Estimates from a network trained on simulations for real and hypothetical materials:

Calculations on Pnma CaSnO3(001) on F-43m BAs(110) with ML-r²SCAN+rVV10 (remark: this method failed a lab check) yield an ideal work of separation (W_sep) of 2.45 J m-2.

With ML-r²SCAN+rVV10, we obtain for Pnma CaH2(011) on C2/m Al2O3(100) (remark: this method failed a lab check) an ideal work of separation (W_sep) of 0.86 J m-2.

Calculations on P42/mnm TaO2(100) on Cmcm Ta3N5(001) with ML-r²SCAN+rVV10 (remark: this method failed a lab check) yield an ideal work of separation (W_sep) of 1.59 J m-2.

Calculations on OsP2(010) (Pnnm) covered by Ti2AlC(0001) (P63/mmc), lattice match 2 with ML-r²SCAN+rVV10 (remark: this method failed a lab check) yield an ideal work of separation (W_sep) of 4.26 J m-2.

Calculations on P63mc AlN(10-10) on Fm-3m SnTe(100) with ML-r²SCAN+rVV10 (remark: this method failed a lab check) yield an ideal work of separation (W_sep) of 1.03 J m-2.

With ML-r²SCAN+rVV10, we obtain for CdTe(110) (F-43m) covered by Ta2Se3(10-1) (P21/m) (remark: this method failed a lab check) an ideal work of separation (W_sep) of 0.25 J m-2.

Calculations on Fm-3m LiF(100) on C2/m AlNbO4(001) with ML-r²SCAN+rVV10 (remark: this method failed a lab check) yield an ideal work of separation (W_sep) of 0.55 J m-2.

With ML-r²SCAN+rVV10, we obtain for Fd-3m Ge(100) on R-3m NaYS2(10-14) (remark: this method failed a lab check) an ideal work of separation (W_sep) of 0.75 J m-2.

With ML-r²SCAN+rVV10, we obtain for Pmmn Cu3Al(100) on P4/mmm MnPt(101) (remark: this method failed a lab check) an ideal work of separation (W_sep) of 3.49 J m-2.

Calculations on C(0001) (P63/mmc) covered by LiNbO2(0001) (P63/mmc) with ML-r²SCAN+rVV10 (remark: this method failed a lab check) yield an ideal work of separation (W_sep) of 0.69 J m-2.

With ML-r²SCAN+rVV10, we obtain for Fd-3m ZnAl2O4(100) on R-3m LaCuO2(01-12) (remark: this method failed a lab check) an ideal work of separation (W_sep) of 1.88 J m-2.

With ML-r²SCAN+rVV10, we obtain for NbB2(11-20) (P6/mmm) covered by CaF2(110) (Fm-3m) (remark: this method failed a lab check) an ideal work of separation (W_sep) of 1.12 J m-2.